Estimates, from a fitted model

# ML-estimated direct gap [electron volts]; ML-estimated fundamental band gap [eV]; ML-estimated total thermal conductivity [W/(m K)]; ML-estimated volume per atom [Å³]
Ge<sub>0.97</sub>Sn<sub>0.03</sub>Te: 0.36, 0.64, 1.55, 27.5
GaP<sub>0.963</sub>Sb<sub>0.037</sub>: 2.24, 2.13, 38.0, 20.6
ClNPb (R-3m): 3.25, 2.76, 1.25, 21.3
N<sub>2</sub>PdRb<sub>2</sub>: 1.87, 1.26, 2.24, 22.8
Ge<sub>0.77</sub>Sn<sub>0.23</sub>S: 1.45, 1.43, 1.01, 21.7
Br<sub>4</sub>Cl<sub>2</sub>NaRb<sub>2</sub>Sb (Fm-3m): 3.34, 2.58, 0.367, 33.8
GeC<sub>0.995</sub>Cl<sub>0.005</sub>: 3.89, 2.57, 358, 12.00
Ba<sub>3</sub>ErFeN<sub>4</sub>: 0.68, 0.62, 1.47, 20.2